ML-r²SCAN with HSE06 band edges gives Al on Mg's site in Ba2MgWO6 (space group Fm-3m) (remark: further charges may be stable) a (1+/0) CTL above the VBM of 3.8 eV.

ML-DFT-HSE06 gives N on O's site in BaSr4O5 (space group P-3m1) (remark: further charges may be stable) a (1+/0) CTL above the VBM of 1.1 eV.

ML-DFT-HSE06 gives Sb substituting for Sn (Sb_{Sn}) in Ca2PtSnO6 (space group P21/c) (remark: further charges may be stable) a (1+/0) CTL above the VBM of 2.3 eV.

ML-DFT-HSE06 predicts that I on Se's site in InGeSe (space group R-3m) (remark: further charges may be stable) has a (1+/0) CTL above the VBM of 0.8 eV.

ML-r²SCAN with HSE06 band edges predicts that Ag substituting for Au (Ag_{Au}) in BaAu3GaS4 (space group C2221) (remark: further charges may be stable) has a (1+/0) CTL above the VBM of 0.0 eV.

ML-r²SCAN with HSE06 band edges gives C substituting for O (C_{O}) in BaPdTeO6 (space group P312) (remark: further charges may be stable) a (1+/0) CTL above the VBM of 1.7 eV.

ML-r²SCAN with HSE06 band edges predicts that an O monovacancy (V_{O}) in Mg2As2O7 (space group P21/c) (remark: further charges may be stable) has a (1+/0) CTL above the VBM of 1.7 eV.

ML-r²SCAN with HSE06 band edges gives a Sr self-interstitial (Sr_{i}) in Sr2LaSbO6 (space group R-3) (remark: further charges may be stable) a (1+/0) CTL above the VBM of 4.4 eV.

ML-r²SCAN with HSE06 band edges predicts that an O self-interstitial (O_{i}) in AcAlNpO6 (space group P312) (remark: further charges may be stable) has a (1+/0) CTL above the VBM of 1.0 eV.

ML-DFT-HSE06 gives Ca on Y's site in YF3 (space group P63/m) (remark: further charges may be stable) a (1+/0) CTL above the VBM of 0.8 eV.

ML-r²SCAN with HSE06 band edges gives a Sb monovacancy (V_{Sb}) in SrSn2Sb2 (space group P42mc) (remark: further charges may be stable) a (1+/0) CTL above the VBM of 0.1 eV.

ML-r²SCAN+rVV10 with HSE06 band edges predicts that Si substituting for N (Si_{N}) in PtN2S2 (space group C2/m) (remark: further charges may be stable) has a (1+/0) CTL above the VBM of 1.9 eV.

ML-r²SCAN with HSE06 band edges predicts that S on the vanadium site (S_{V}) in MgV3CdAg9S14 (space group P1) (remark: further charges may be stable) has a (1+/0) CTL above the VBM of 0.5 eV.

ML-DD-RSH-CAM predicts that N substituting for O (N_{O}) in MgMoO4 (space group Cmcm) (remark: further charges may be stable) has a (1+/0) CTL above the VBM of 2.5 eV.

ML-DFT-HSE06 predicts that a Li interstitial defect (Li_{i}) in Th2TiS6 (space group C2/m) (remark: further charges may be stable) has a (1+/0) CTL above the VBM of 1.5 eV.

ML-DD-RSH-CAM predicts that Li substituting for Br (Li_{Br}) in TlTaOBr4 (space group C2) (remark: further charges may be stable) has a (1+/0) CTL above the VBM of 2.7 eV.

ML-DD-RSH-CAM gives N substituting for As (N_{As}) in Pb3As2Te2S4 (space group R-3m) (remark: further charges may be stable) a (1+/0) CTL above the VBM of 0.0 eV.

ML-DFT-HSE06 predicts that Sb on the Si site (Sb_{Si}) in MgSiSb2 (space group I-42d) (remark: further charges may be stable) has a (1+/0) CTL above the VBM of 1.0 eV.

ML-r²SCAN+rVV10 with HSE06 band edges predicts that an O self-interstitial (O_{i}) in Mg(NH3)CO3 (space group Pna21) (remark: further charges may be stable) has a (1+/0) CTL above the VBM of 0.6 eV.

ML-DFT-HSE06 gives Ti on Al's site in AlSb (space group P63mc) (remark: further charges may be stable) a (1+/0) CTL above the VBM of 0.1 eV.

ML-r²SCAN+rVV10 with HSE06 band edges predicts that Zr substituting for Sc (Zr_{Sc}) in ScOCl (space group Pmmn) (remark: further charges may be stable) has a (1+/0) CTL above the VBM of 4.8 eV.

ML-DFT-HSE06 gives Cl substituting for O (Cl_{O}) in Ge(SO3)2 (space group P21/c) (remark: further charges may be stable) a (1+/0) CTL above the VBM of 2.6 eV.

ML-r²SCAN with HSE06 band edges predicts that interstitial O in Sr3MgRu2O9 (space group P-3m1) (remark: further charges may be stable) has a (1+/0) CTL above the VBM of 0.8 eV.

ML-DFT-HSE06 predicts that As substituting for S (As_{S}) in Ag4P2S7 (space group C2/c) (remark: further charges may be stable) has a (1+/0) CTL above the VBM of 0.3 eV.